Approximate values from a learned model.

Crystal & Space group & Functional & Bulk modulus B_0 [GPa] \\
\hline
Ti3V2Ge4 & P4/mmm & ML-r2SCAN & 141 \\
AlO(NO3) & Cmme & ML-r2SCAN & 39.9 \\